{"compound": "Al0.8125Ga0.1875P/ZnS0.8125Se0.1875 heterojunction on a (001) AlAs0.75P0.25 substrate", "method": "ML-HSE06 with spin–orbit coupling", "remark": "this method failed a lab check", "VBM of Al0.8125Ga0.1875P relative to ZnS0.8125Se0.1875 [eV]": 0.48}
{"compound": "In0.1875Ga0.8125N/In0.25Ga0.75N heterojunction on a (0001) GaN substrate", "method": "ML-HSE06 with spin–orbit coupling", "remark": "this method failed a lab check", "VBM of In0.1875Ga0.8125N relative to In0.25Ga0.75N [eV]": -0.05}